To the reader: each result here is what a machine-learned model estimates the named functional would give, not a calculation or measurement. Some random noise has been added.

Method: ML-predicted r2SCAN; property: relaxed separation energy per unit area; structure: the Cr(110)/baddeleyite-type HfO2(-111) boundary decorated with F at 11.5 atoms per nm² (remark: not checked against measurements); value: 0.4 J/m2.
If you need the dopant segregation energy (best interface site relative to the semiconductor interior, negative if the interface is preferred) for substitutional N on the Si site at the interface that SiGe(001) forms with Zr5Ge3 (remark: an idealized interface), ML-predicted r2SCAN gives -5.27 eV.
Here the solute segregation energy (energy with the dopant at its preferred interface site less that with it in the semiconductor) for an interface between La2Ni3 and Si(110) containing the Ge-on-Si substitution (remark: an idealized interface) is given by ML-predicted r2SCAN as about -0.1 eV.
The ML-predicted HSE06 functional places the defect-pair binding energy (all species neutral, positive for attraction) for a complex of the vanadium interstitial and substitutional O at nearest-neighbour separation in Si (Fd-3m) at 2.3 eV.
Going by ML-predicted r2SCAN, the segregation energy (negative when the best interface site is more stable than a site inside the semiconductor) for the Sc interstitial at an interface site in the ZrW2/Si(111) stack (remark: an idealized interface) should be about -1.4 eV.
With exchange and correlation described by ML-predicted HSE06, the binding energy (separated minus paired, all defects neutral) for one Ru atom in an interstitial position adjacent to a single Cr interstitial in SiGe, ordered as zinc blende (the real alloy is random) is 1.1 eV.
The total cluster binding energy obtained with ML-predicted HSE06 for the vacancy-centred BBi3V cluster in Ge (remark: all defects neutral) is about 5.1 eV.
ML-predicted HSE06 predicts the binding energy (drop in energy from two distant neutral defects to one neutral pair) for a single Ge atom replacing Ga and the Zr-on-Ga substitution side by side in zinc-blende GaAs to be 0.3 eV.
Result for the vanadium interstitial with Cl occupying one N site as its nearest neighbour in wurtzite GaN, ML-predicted HSE06 level, neutral-pair binding energy (positive when the pair is more stable than its separate neutral parts): 0.0 eV.
Density functional theory with ML-predicted r2SCAN puts the work of separation after relaxation for an overlayer of Sn(100) on TaN(10-10) (tungsten carbide structure) with N at 1.00 monolayer coverage at the buried interface (remark: not checked against measurements) at about 0.1 J/m2.
The ML-predicted r2SCAN functional places the relaxed separation energy per unit area for the Pd(001)/corundum-type Al2O3(11-20) boundary decorated with 1 ML of Mg (remark: not checked against measurements) at 1.26 J/m2.
If ML-predicted HSE06 is used for the dopant-decorated vacancy Se3V in Ge with interstitial Pt attached, the resulting interstitial binding energy (relative to the existing neutral cluster and a distant neutral interstitial, positive if bound) is 1.96 eV.
The entry for a single Na interstitial at the buried interface of Pt2Ge (Fe2P type)-covered Ge(001) (remark: an idealized interface) records the ML-predicted r2SCAN bulk-to-interface transfer energy (dopant energy at the best interface site minus that in the semiconductor) as -1.09 eV.
With exchange and correlation described by ML-predicted r2SCAN, the interfacial dopant segregation energy for interstitial Ta at the PtSn2/Si(001) interface (remark: an idealized interface) is -2.0 eV.
The bulk-to-interface segregation energy that ML-predicted r2SCAN assigns to interstitial Nb at the buried interface of amorphous Al2Hf2O7-covered Si(001) (remark: an idealized interface; a learned potential made the glass) is 0.5 eV.
For the relaxed separation work for the interface between W(110) and polar orthorhombic hafnia-type HfO2(110) containing 2/3 ML of Ti (remark: not checked against measurements), the ML-predicted r2SCAN value is 2.31 J/m².
When the dopant-decorated vacancy Mg3AsV in Si (remark: all defects neutral) is treated with ML-predicted HSE06, the total binding energy is about 6.49 eV.
For reference, the ML-predicted HSE06 pair binding energy for one Pt atom in an interstitial position paired with the Ta-on-Hf substitution at nearest-neighbour distance in hafnon, HfSiO4 (remark: all defects neutral) is 1.4 eV.
